Learned estimates of DFT results for real and hypothetical materials (not calculations):

Compound	Functional	Remark	Result
amorphous Ni68W32	ML-r²SCAN	a learned potential made the glass; the modulus is about 15% above a fully relaxed glass's	Young's modulus 170 GPa
amorphous C oxide	ML-r2SCAN with HSE06's shift	a learned potential made the glass; this method failed a lab check	predicted Tauc gap energy E_T 6.66 eV